Estimates, from a fitted model

# ML-estimated forbidden gap [eV]; ML-estimated shear modulus G [gigapascals]; ML-estimated formation energy [eV/atom]; ML-estimated Young's modulus [GPa]
Tl4MnBr6 (space group P4/mnc): 3.0 8 -0.96 21
Gd2WSe6: 0.9 24 -1.25 58
BaCu2Ge0.64Sn0.36Se4: 1.7 22 -0.84 56
Y2.9Sc0.1GaS6: 2.8 31 -2.01 80
Cs2GePb0.4Sn0.6S4: 2.4 10 -0.96 25
Li2TeW0.7S0.3O6: 4.2 25 -1.93 65
Cu0.88In1.65Se2.12: 1.1 20 -0.50 52
Cs2RbLiCl6: 3.7 5.6 -1.91 14
Li2BeCl4 (space group Pnma): 8.4 11 -1.97 29
Al11H9C3Br9N7: 4.5 14 -0.97 35
Tl1.6La0.4Hg3As4: 0.33 20 -0.12 53
InAs0.53Sb0.47: 0.13 25 -0.20 62
TeAuSe2Cl: 1.2 12 -0.19 32
MgAg2SnSe4: 1.5 13 -0.56 37
La2SnO2Se3: 1.7 30 -2.29 77
Al0.91In0.09N: 5.1 120 -1.48 290
CaCuSbSe3: 1.3 21 -0.88 53
Si0.95Ge0.05Sn: 0.8 38 0.03 90
K2Sn3(SbSe5)2: 1.5 11 -0.57 27
Sr6In4GaSbAs8: 0.80 26 -0.88 64
Lu0.8Yb0.2VO4 (space group I4_1/amd): 3.7 55 -3.15 150
Cs2SnI3Cl3: 2.0 5.3 -1.39 13
Ag3AsSe4 (space group Pmn21): 1.0 12 -0.11 32
Ba1.37Tb0.63CoO4: 1.1 48 -2.60 120